Properties predicted by machine learning for real and hypothetical materials (not first-principles results).

With ML-r2SCAN+rVV10, we obtain for a (001) slab of monoclinic Cs3PTe3 (No. 11) a VBM depth below vacuum of 3.45 eV. With ML-r²SCAN, we obtain for Cd dissolved in Cu at 850 K a grain boundary segregation free energy of -0.49 eV. With ML-r²SCAN, we obtain for the (100) surface of Zr5Tl3 (I4/mcm) an E_vac − EF of 3.76 eV. Calculations on tetragonal Pt2Pd3Sn2Sr3 (No. 139) with ML-r²SCAN yield a plasma frequency ωp of 3.95 eV. With ML-r2SCAN+rVV10, we obtain for monoclinic CaH3SeCl3 (No. 8) a hole effective mass mh* of 2.75 m0. Calculations on Pnma BaCu2S2(001) on F-43m BN(110) with ML-r2SCAN+rVV10 (remark: this method failed a lab check) yield a work of separation per unit area of 0.85 J m⁻². With ML-r2SCAN+rVV10, we obtain for triclinic C4H11Ga10ClNO3Re (No. 1) an E_f of -0.45 eV atom⁻¹. Calculations on AlSi29C29N (Cm) with ML-r²SCAN yield an estimated bandgap energy of 2.36 eV.